# A fitted model's guesses

We ran ML-r2SCAN on Zr$_{2}$NbAl$_{2}$GaFe [I4/mmm] and found that its plasma frequency is 2.75 eV.
When BaMgIn$_{2}$Pd [I$\bar{4}$m2] is calculated with ML-r2SCAN, the plasma frequency is 4.65 eV.